The ML-estimated energy gap of P1 PbPd(IO3)4 has a value of 2.4 eV.
Yes — the room-temperature ML-estimated volume per atom of AlCdF6H2NaO is 11.25 Å³ per atom.
This thesis concerns TaTmGeO6, which has an ML-estimated static dielectric constant of 27.2.
Typical ML-estimated refractive index n of N2H8SnF6: 1.48
For Ca0.78Sr0.22Au3P, the room-temperature ML-estimated Debye characteristic temperature is 170 kelvin.
The ML-estimated direct bandgap of NaGdSe2 (room temperature) is 3.11 eV.
Zn0.95Co0.05Mg2O4 [#141] | ML-estimated band gap | 3.03 electronvolts
Key facts about Cu3Sr2Br2S2O2
• ML-estimated energy gap: 1.99 eV
The reference value for the ML-estimated band gap of BaBi2Se4 is 0.76 eV.
At room temperature, SrSn3 [Pm-3m] has an ML-estimated a-axis lattice constant of 4.88 Å.
Pb0.621Ba0.3Sr0.0592Co0.0198F2 (#225) / ML-estimated volume per atom / 17.14 Å³
Worth remembering: Al0.72Si0.08Co6.32Nb0.88 has an ML-estimated Young's modulus of 238 GPa.